ML-r²SCAN+rVV10 with HSE06 band edges gives Fd-3m C(100) on R-3m YOF(0001) a valence-band offset (C minus YOF) of 1.00 eV.
ML-r²SCAN+rVV10 with HSE06 band edges predicts that R-3m MgCN2(01-12) on P42/mnm SnO2(100) has a valence-band offset (MgCN₂ minus SnO₂) of 1.86 eV.
ML-r²SCAN+rVV10 with HSE06 band edges predicts that a rhombohedral AgScO₂(0001)/rhombohedral RbTbS₂(101̄4) heterostructure (remark: 4f levels left out) has a valence-band offset (AgScO₂ minus RbTbS₂) of 0.52 eV.
ML-r²SCAN+rVV10 with HSE06 band edges predicts that a chalcopyrite AgInTe₂(001)/cubic SrSe(100) heterostructure has a valence-band offset (AgInTe₂ minus SrSe) of 0.38 eV.